ML estimates for possibly hypothetical materials.

Crystal & Functional & Remark & Average coordination number \\
\hline
amorphous Se-S-Ge (35 at.% S and 19 at.% Ge, balance Se) & ML-r²SCAN+rVV10 & a learned potential made the glass & 2.4 \\